Machine-learning estimates, not calculations

Bi₂O₂Se(112) with a VNi₃(101) overlayer / ML-r2SCAN+rVV10 (remark: this method failed a lab check: work of separation) / work of separation 3.1 J/m²
RuAs₂(101) with a BaS(100) overlayer / ML-r2SCAN+rVV10 / work of separation 0.8 J/m²
YZn(111) with a Pa(110) overlayer / ML-r2SCAN+rVV10 / work of separation 2.7 J/m²
Cu₃TaS₄(110) with an YH₂(111) overlayer / ML-r2SCAN+rVV10 (remark: this method failed a lab check: work of separation) / work of separation 1 J/m²
R32 Ni3Se2(11-20) on I-42d CdSnAs2(100) / ML-r2SCAN+rVV10 (remark: this method failed a lab check: work of separation) / work of separation 1.8 J/m²
ZnGeP₂(100) with a LaZn(110) overlayer / ML-r2SCAN+rVV10 (remark: this method failed a lab check: work of separation) / work of separation 2.3 J/m²
Mo₃Si(100) with a Rh₂P(100) overlayer / ML-r2SCAN+rVV10 / work of separation 5.1 J/m²
NdCd(111) with a Tb(0001) overlayer / ML-r2SCAN+rVV10 / work of separation 2.3 J/m²